Predictions of a model fitted to DFT for possibly hypothetical materials (not first-principles results)

Compound & Symmetry & Functional & ρ$_{0λ}$ along the best axis [×10⁻¹⁶ Ω m²] \\
\hline
orthorhombic V$_2$TiAs$_3$ & #26 & ML-r²SCAN & 64.8 \\